Estimates, from a fitted model

Take the ML-estimated Debye temperature of Ce<sub>2</sub>Pt<sub>3</sub>Si<sub>5</sub> to be 351 kelvin.

Take the ML-estimated Debye temperature of RbSm<sub>2</sub>AgS<sub>4</sub> to be 246 kelvin.